## Ga2ScN3 (Pmn21), T = 300 K
ML-DFT-r2SCAN results
lattice thermal conductivity κl in the absence of isotopic disorder: 56 W/m-K

## Mn3Ba4O10 (Cmce), vacancy-mediated O self-diffusion, ion charge: -2, path: the easiest
ML-r²SCAN+U on a learned potential's paths results
activation barrier for hopping: 0.62 eV

## amorphous Ti59P33Ta8 oxide
ML-DFT-r2SCAN results
remark: a learned potential made the glass
static dielectric constant: 15.7

## PtRh3Si5 (P3m1), (01-13) face
an ML model of the study of adsorption in HSE06+D4 (starting from r²SCAN's structures) results
HSE06+D4 adsorption energy of chlorine: -1.44 eV